Estimates for ideal, clean interfaces

an I4/mcm Fe2B (001)/P6_3/mmc Tc (10-11) stack was studied in ML-predicted r²SCAN+rVV10, where its work of separation equals 5.8 J/m². Within ML-predicted r²SCAN+rVV10, a Pm-3m TmTl (111)/Pm-3m VIr3 (110) stack is found to have a work of separation of 3.9 J/m². a P4_2/mnm IrO2 (110)/F-43m TbNiSb (110) stack was studied in ML-predicted r²SCAN+rVV10 (remark: this method failed a lab check: work of separation), where its work of separation equals 3.1 J/m². a P6_3/mmc TiSe (10-10)/Fm-3m RbI (100) stack was studied in ML-predicted r²SCAN+rVV10 (remark: this method failed a lab check: work of separation), where its work of separation equals 0.2 J/m².